These calculated values have been blurred a little, so none is exact.

What does approximate r2SCAN give for the segregation energy (from the interior of In0.25Ga0.75N) of the chlorine interstitial at the interface between In0.25Ga0.75N and the GaN(0001) substrate (2D concentration of 2.85×10¹⁴ atoms per cm²)? -0.33 eV.
Checked the approximate r2SCAN (VASP, relaxed) shift of the electron barrier for substitutional C on Si site 1 (2 Ge and 2 Si neighbors) in layer 2 of the a-Ti0.50(Si,Ge)0.50/Si0.5Ge0.5 interface (sample 17) and got about -0.08 eV.
Approximate r2SCAN (Ansatz, relaxing) segregation energy per defect for a Σ11(113) grain boundary in Co with N in hole 1 and Si for its tight atom, in a 2-fold cell: about 0.20 eV.
The approximate HSE06 transition level above valence band (0/-2) for Al on Hf's site next to interstitial Cu in monoclinic HfO2 (P21/c) is 5.6 eV.
Question: For Ge on Zr's site next to Hf on Zr's site in monoclinic ZrO2 (P21/c), what is the metastable transition level above valence band (-1/-2) in approximate HSE06? Answer: 3.5 eV.
Evaluating the segregation energy per defect for a Σ19(331) CSL boundary in Ir with Si solute in interstitial void 1 with approximate r2SCAN (Ansatz, relaxing) gives about -1.0 eV.
For a system consisting of the MgCl2/phosphorene vdW heterojunction (remark: this method failed a lab check: barrier for holes), the approximate r2SCAN+rVV10 with HSE06 band edges hole barrier from the lower sheet into the upper is 3.71 eV.
Based on approximate r2SCAN, the lowest energy found relative to the nearest pair (charge 0, 3.23 Å apart) for chlorine substituting for oxygen adjacent to sodium substituting for zinc in wurtzite zinc oxide is estimated at 0.1 eV.
For a system consisting of the Cd-on-Al or Cd-on-Ga substitutional defect at the interface of AlAs on (001) GaAs (2D concentration of 0.78×10¹⁴ atoms per cm²), the approximate r2SCAN segregation energy (from the interior of GaAs) is about 0.01 eV.
The value we adopt for the approximate HSE06 migration barrier (within the (0 0 1) plane) of migration of the phosphorus interstitial in 4H-silicon carbide (No. 186, -1 charge state) is 1.50 eV.
The approximate PBE0 value of the transition level above valence band (0/-1) for nitrogen substituting for oxygen adjacent to nitrogen substituting for oxygen in low quartz (silica) (remark: the host may rearrange around N_O–N_O(0); N_O–N_O(0) may not be converged) is 5.3 eV.
Next is Ccce AuSn4(001) on Fd-3m MgCu2(100), where approximate r2SCAN+rVV10 puts the work of separation at 1.76 J/m².
The binding energy (positive if they attract) (Fermi level at the valence band's top) that approximate HSE06 assigns to fluorine substituting for nitrogen adjacent to lithium substituting for gallium in wurtzite gallium nitride (No. 186) is about 1.3 eV.
The approximate r2SCAN+rVV10 data give the work of separation for L10 NbIr(100) deposited on cubic BP(110) (remark: this method failed a lab check: work of separation) as 3.8 J/m².
The approximate r2SCAN prediction for the binding energy (positive if they attract) (Al_Hf(-1) + N_O(-1) → Al_Hf–N_O(-2)) of aluminum substituting for hafnium adjacent to nitrogen substituting for oxygen in HZO (HfZrO4) (No. 7, ordered alloy structure) is about -0.46 eV.
